# Values estimated by a neural network (not simulated directly)

Zr₂Pd/AlN(0001) Schottky junction; ML-r2SCAN with HSE06 band edges (remark: this method failed a lab check); n-SBH 2.9 eV
HfRh₃/AlGaN₂(101̄0) Schottky junction; ML-r2SCAN with HSE06 band edges (remark: this method failed a lab check); n-SBH 2.0 eV